A fitted model's guesses.

Formula, Space group, Method, Least unscreened plasma energy over polarisations [eV]
Ca1 Mo1 Zr2, "P4/mmm, tetragonal", ML-DFT (r2SCAN), 3.0
C1 Ti3 W1, "Cmcm, orthorhombic", ML-DFT (r2SCAN), 2.3
As4 Rh3 Se4 Tb1, "P222, orthorhombic", ML-r2SCAN+rVV10, 1.0
Y5Mg2Si6Hg4Rh2, Amm2, ML-DFT (r2SCAN), 1.8
Fe2 Ga2 Gd1 Ni1 Rh2, "P-1, triclinic", ML-DFT (r2SCAN), 3.0
Al21 Cd1 La4 Ru16 Sc18, "Pnma, orthorhombic", ML-DFT (r2SCAN), 1.4
In2 Ni5 Si4, "Fmmm, orthorhombic", ML-DFT (r2SCAN), 3.5
Cd3 In10 O2 S2 Zn3, "Cm, monoclinic", ML-DFT (r2SCAN), 2.0
Ag3 Ba2 Y1, "P2_1/c, monoclinic", ML-DFT (r2SCAN), 2.0
Au1 C1 Ir1 Zr2, "P4/mmm, tetragonal", ML-DFT (r2SCAN), 4.3
Ba1 Se3 V1, "P6_3/mmc, hexagonal", ML-DFT (r2SCAN), 1.4
Hf2LaZn4, Immm, ML-DFT (r2SCAN), 2.4